Estimated by a model fitted to DFT

ML-predicted r²SCAN+rVV10 gives hexagonal MoSe$_2$(0001) grown on cubic AgCl(100) a work of separation of 0.44 J/m².
ML-predicted r²SCAN+rVV10 predicts that P-3m1 Sc2C(10-10) on Pm-3m SrTiO3(110) (remark: this method failed a lab check: work of separation) has a work of separation of 2.19 J/m².
ML-predicted r²SCAN+rVV10 gives hexagonal C(0001) grown on hexagonal Zr$_3$Al$_3$C$_5$(0001) a work of separation of 0.97 J/m².
ML-predicted r²SCAN+rVV10 predicts that cubic YbHg(110) grown on rhombohedral Ga$_2$O$_3$(01$\bar{1}$2) (remark: this method failed a lab check: work of separation) has a work of separation of 2.1 J/m².
ML-predicted r²SCAN+rVV10 gives P4/nmm BaHfN2(001) on R-3 BaSnF6(11-20) a work of separation of 0.61 J/m².
ML-predicted r²SCAN+rVV10 gives AgMg(110) on a FeB-type HfSi(210) substrate (remark: this method has passed no lab check, and failed one on pairs that react) a work of separation of 2.14 J/m².
ML-predicted r²SCAN+rVV10 gives P4/nmm ZrSiS(001) on I23 Bi12GeO20(100) (remark: this method failed a lab check: work of separation) a work of separation of 0.67 J/m².
ML-predicted r²SCAN+rVV10 gives MAX-phase Ti$_2$GaN(0001) grown on α-B$_6$O(10$\bar{1}$1) (remark: this method failed a lab check: work of separation) a work of separation of 5.43 J/m².
ML-predicted r²SCAN+rVV10 predicts that tetragonal WSi$_2$(110) grown on monoclinic Y$_2$S$_3$(10$\bar{1}$) (remark: this method failed a lab check: work of separation) has a work of separation of 1.08 J/m².
ML-predicted r²SCAN+rVV10 gives Pm-3m HoRh(110) on Fm-3m YH2(110) a work of separation of 1.91 J/m².
ML-predicted r²SCAN+rVV10 gives trigonal AgScSe$_2$(10$\bar{1}$0) grown on orthorhombic Au$_2$O$_3$(100) a work of separation of 2.41 J/m².
ML-predicted r²SCAN+rVV10 predicts that Pm-3m TiIr3(100) on Cmce Ba2PdF6(100) (remark: this method failed a lab check: work of separation) has a work of separation of 1.65 J/m².